Calculated results with some random noise added

{"compound": "polar orthorhombic HfO2", "system": "N on the O site next to a Si atom occupying a Hf site", "method": "approximate HSE06", "complex binding energy for total charge +1 [eV]": 1.16}
{"compound": "wurtzite AlN", "space_group": "P63mc", "system": "nearest-neighbor pair of a Sc_Al substitution and substitutional B on the Al sublattice", "method": "approximate HSE06", "thermodynamic +1/0 level above the valence band [eV]": 0.59}
{"compound": "monoclinic ZrO2", "space_group": "P21/c", "system": "Y_Zr substitutional defect with one F atom in an interstitial position as its nearest neighbour", "method": "approximate HSE06", "remark": "Y_Zr–F_i(0) can rearrange into a lower defect; the host may rearrange around Y_Zr–F_i(0); Y_Zr–F_i can rearrange into a lower defect", "position of the 0/-2 level above the VBM [eV]": 1.7}
{"compound": "diamond cubic Si", "space_group": "Fd-3m", "system": "nearest-neighbor pair of interstitial Ni and Al substituting for Si", "method": "approximate HSE06", "reaction energy gain for Al_Si(-1) + Ni_i(0) → Al_Si–Ni_i(-1) [eV]": 0.51}
{"compound": "4H-SiC", "system": "As on Si's site next to interstitial C", "method": "approximate HSE06", "+2/+1 thermodynamic level (from VBM) [eV]": 1.11}
{"compound": "hexagonal La2O3", "space_group": "P-3m1", "system": "nearest-neighbor pair of substitutional nitrogen on the oxygen sublattice and a N_O substitution", "method": "approximate HSE06", "remark": "the host may rearrange around N_O–N_O(+8); N_O–N_O(+8) may not be converged; the host may rearrange around N_O(+7); N_O(+7) may not be converged; a level of N_O–N_O may be missing", "binding energy when E_F lies at the host's own trapped hole's level [eV]": -3.67}
{"compound": "α-Al2O3", "space_group": "R-3c", "system": "nearest-neighbor pair of carbon on the aluminum site and a C_Al substitution", "method": "approximate HSE06", "transition level for +3/+2 relative to the VBM [eV]": -0.1}
{"compound": "rhombohedral LaAlO3", "space_group": "R-3c", "system": "Hf_Al-Si_Al complex", "method": "approximate HSE06", "binding energy, neutral complex from neutral partners [eV]": 0.07}
{"compound": "wurtzite GaN", "system": "Mn_Ga-V_N pair", "method": "approximate HSE06", "location of ε(0/-1) above the valence band edge [eV]": 3.58}
{"compound": "Hf0.5Zr0.5O2 in hafnia's polar orthorhombic form, with Hf and Zr in alternate (001) planes", "system": "Y in place of one Zr atom", "method": "approximate HSE06", "ε(0/-1) referenced to the valence band edge [eV]": 0.65}
{"compound": "hafnon, HfSiO4", "system": "single F atom replacing O as a nearest neighbour of an empty Si lattice site", "method": "approximate HSE06", "remark": "F_O–v_Si(+1) can rearrange into a lower defect; the host may rearrange around F_O–v_Si(+1); the host may rearrange around F_O–v_Si(0); F_O–v_Si can rearrange into a lower defect", "transition level for +1/0 relative to the VBM [eV]": 1.7}
{"compound": "rock-salt MgO", "system": "Al interstitial with charge +3", "method": "approximate r2SCAN", "hopping barrier for long-range diffusion (in all three dimensions) [eV]": 1.45}
{"compound": "zinc-blende GaP", "space_group": "F-43m", "system": "Te on P's site next to interstitial H", "method": "approximate HSE06", "remark": "Te_P–H_i(+2) is lower with its parts further apart", "energy lowering upon pairing, Te_P(+1) + H_i(+1) → Te_P–H_i(+2) [eV]": -0.88}